Estimates only: a machine-learned model predicted what each named method would give, and no value below is a calculation or measurement. Some random noise has been added.

For the relaxed separation work (lower of the values for leaving the impurity on the film or on the substrate) for Al-ended Ti2AlN(0001) (211 MAX structure) covered first with 2.2 atoms/nm² of Cl and then with Ag(001) (remark: this method has passed no lab check, and failed one on pairs that react), the ML-r2SCAN+rVV10 value is 1.4 J/m².
The best-site segregation energy that ML-r2SCAN assigns to HfGa3 on Si(110) with interstitial vanadium at the interface (remark: an idealized interface) is about -1.9 eV.
The neutral complex binding energy obtained with ML-HSE06 for the Sr_Si substitutional defect immediately neighbouring interstitial N in SiC (P63mc) is 1.7 eV.
In the case of an overlayer of K(110) on rock salt-type TiN(110) with 10.6 atoms/nm² of Cl at the buried interface (remark: not checked against measurements), the work of separation (relaxed separated slabs minus the joined interface, per unit area, with the impurity on its preferred side) from ML-r2SCAN is about 0.5 J/m2.
ML-r2SCAN interfacial work of separation for Al(111) on MgB-ended aluminium diboride-type MgB2(10-14) with 7.8e14 F atoms per square centimetre between them (remark: not checked against measurements): 0.49 J/m².
